ML estimates for possibly hypothetical materials (not calculations)

Crystal; Functional; Remark; Mass density [g/cm^3]
CoLaNaGa glass (atomic ratio Co:La:Na:Ga = 72:16:8:4); ML-r2SCAN meta-GGA; a learned potential made the glass; 7.13
NiFeHf glass (atomic ratio Ni:Fe:Hf = 66:19:15); ML-r2SCAN meta-GGA; a learned potential made the glass; 10.27
amorphous Pb68Se32; ML-r2SCAN+rVV10; a learned potential made the glass; 7.82
amorphous Si–Sn–O (19 at.% Si, 14.3 at.% Sn and 66.7 at.% O); ML-r2SCAN+rVV10; a learned potential made the glass; 3.89
CoNiB glass (atomic ratio Co:Ni:B = 68:7:25); ML-r2SCAN meta-GGA; a learned potential made the glass; 8.25
amorphous Zr–Hf–Pb–O (26.6 at.% Zr, 5.1 at.% Hf, 2.4 at.% Pb and 65.9 at.% O); ML-r2SCAN+rVV10; a learned potential made the glass; 6.36
amorphous Sr–Si–Zr–O (18.6 at.% Sr, 13.4 at.% Si, 7.5 at.% Zr and 60.5 at.% O); ML-r2SCAN+rVV10; a learned potential made the glass; 4.03
FeSiBC glass (atomic ratio Fe:Si:B:C = 73:9:10:8); ML-r2SCAN meta-GGA; a learned potential made the glass; 7.06